Properties predicted by machine learning for possibly hypothetical materials:

Formula  Theory  Remark  Result
a-Si7As26Se51S16 (at.%)  ML-hybrid DFT (HSE06)  a learned potential made the glass  predicted E_g (without band tails) 2.4 eV
a-(Al2O3)0.777(Ta2O5)0.165(SiO2)0.058  ML-DFT (r2SCAN)  a learned potential made the glass  predicted electronic gap counting tail states 4.0 eV
amorphous Ge47Y37Ta16 oxide  ML-DFT (r2SCAN)  a learned potential made the glass  predicted electronic gap counting tail states 3.9 eV
a-Ga16As22Te53S9 (at.%)  ML-hybrid DFT (HSE06)  a learned potential made the glass  predicted E_g (without band tails) 1.4 eV
a-(GeO2)0.958(Ta2O5)0.042  ML-DFT (r2SCAN)  a learned potential made the glass  predicted electronic gap counting tail states 3.9 eV
a-Si11As8S81 (at.%)  ML-hybrid DFT (HSE06)  a learned potential made the glass  predicted E_g (without band tails) 3.2 eV
a-Ge14As7Sb21Se58 (at.%)  ML-hybrid DFT (HSE06)  a learned potential made the glass  predicted E_g (without band tails) 2.1 eV
a-(SiO2)0.61(SrO)0.39  ML-DFT (r2SCAN)  a learned potential made the glass  predicted electronic gap counting tail states 4.3 eV